cubic RuSi(100) covered by delafossite CuCrO2(1-102) by ML-r²SCAN+rVV10 with HSE06 band edges -> valence offset (film less substrate) -1.28 eV
orthorhombic barium yttrium sulfide BaY2S4 [Cmcm], (011) surface, from the bulk band edges by ML-r²SCAN+rVV10 -> ionization energy 6.15 eV
tetragonal Hg4TeSeS2 [I-42m], (114) surface by ML-r²SCAN+rVV10 -> surface energy 0.30 J/m²
tetragonal Ga2GeTe [I-42d], (110) surface by ML-r²SCAN+rVV10 -> ionization energy 4.84 eV
trigonal lithium gadolinium phosphide Li3GdP2 [P-3m1] by ML-r²SCAN+rVV10 -> hole mass 0.41 m_e
cubic strontium bismuth sulfide SrBi2S4 [Pm-3m] by ML-DFT (r2SCAN) -> electronic permittivity by r2SCAN 10.7
monoclinic Fe-Ni-Ir compound FeNi6Ir2 [C2/m] by ML-DFT (r2SCAN) -> plasma frequency 3.97 eV
In(101) bonded to HfGeO4(112) by ML-r²SCAN+rVV10 with HSE06 band edges -> electron barrier 2.71 eV
single-layer GeS/CoSi2(111) interface by ML-r²SCAN+rVV10 with HSE06 band edges (remark: this method failed a lab check) -> electron barrier 1.29 eV
a-GaO0.91N0.39/SiGe gate stack by ML-r²SCAN with hybrid band edges (remark: a learned potential made the glass; this method failed a lab check) -> electron barrier -0.37 eV
monoclinic AsSe2 [C2], iodine dopant on a selenium site (ISe) by ML-hybrid DFT (HSE06) (remark: further charges may be stable) -> transition level above valence band (0/-1) 1.37 eV
tetragonal zinc tin sulfide Zn2SnS4 [I-4] by ML-r²SCANh -> electronic permittivity 5.54
tetragonal Ni-Rh-Co compound Ni2RhCo3 [P4/mmm] by ML-DFT (r2SCAN) -> plasma frequency 6.41 eV
monoclinic ScNbO4(010) covered by HfO2(010) (Pbca) by ML-r²SCAN+rVV10 with HSE06 band edges -> valence offset (film less substrate) 0.27 eV
rhombohedral Sb6TeO12 [R-3] by an ML model of an optimally tuned hybrid with spin-orbit coupling -> estimated band gap 4.04 eV
amorphous Al0.73Sr0.27O1.365 by ML-hybrid DFT (HSE06) (remark: a learned potential made the glass) -> estimated gap with tail states 4.96 eV
monoclinic indium iron oxide In3FeO6 [Cm] by ML-DFT (r2SCAN) -> bulk modulus 159 GPa
Tc3Ru/a-ZrO2, with 4.5 interfacial O atoms per nm² by ML-DFT (r2SCAN) (remark: a learned potential made the glass; this method failed a lab check) -> effective work function 4.62 eV
tetragonal Cd2ZnMgTe2S2 [I-4] by ML-DFT (r2SCAN) -> electronic permittivity by r2SCAN 6.01
monoclinic KNa3LiC2N7 [C2/m] by ML-DFT (r2SCAN) -> formation energy -0.50 eV per atom
amorphous silicon lanthanum scandium oxynitride (La/(Si+La+Sc) = 0.23, Sc/(Si+La+Sc) = 0.03, N/(N+O) = 0.35) by ML-DFT (r2SCAN) (remark: a learned potential made the glass) -> formation energy -2.42 eV/atom
monoclinic SbSe2 [C2/m] by ML-hybrid DFT (HSE06) -> electronic permittivity 13.0
rhombohedral lutetium aluminum chromium bromide LuAl2CrBr2 [R-3] by ML-DFT (r2SCAN) -> bulk modulus 21.4 GPa
monoclinic cesium uranium niobium oxide CsUNbO6 [P2_1/c], (021) surface, from the bulk band edges by ML-hybrid DFT (HSE06) -> ionization energy 7.44 eV
orthorhombic barium magnesium nickel fluoride BaMg2NiF8 [Cmmm], (110) surface, from the bulk band edges by ML-r²SCAN+U -> ionization energy 7.36 eV
I4/mmm MoSi2(001) on F-43m ZrCoBi(110) by ML-r²SCAN+rVV10 with HSE06 band edges (remark: this method failed a lab check) -> electron barrier 0.47 eV
tetragonal tin lead oxide SnPb10O10 [P4_2/mnm] by ML-DFT (r2SCAN) (remark: without LO-TO splitting) -> highest zone-center phonon 567 cm⁻¹
Na5ScO4 [Pbca] by ML-DFT (r2SCAN) -> estimated band gap 3.12 eV
InGaAs2(001) contacted by NbCr2 by ML-r²SCAN with HSE06 band edges (remark: this method failed a lab check) -> electron barrier -0.05 eV
orthorhombic VCdO3Cl [Pnma], (121) surface by ML-DFT (r2SCAN) -> ionization energy 7.81 eV
monoclinic yttrium titanium oxide YTi3O7 [P2_1/m] by ML-r²SCAN+U and HSE06 -> static dielectric constant 31.8
Sb8Se3Te9 [P-1] by ML-HSE06+D3 -> static dielectric constant 128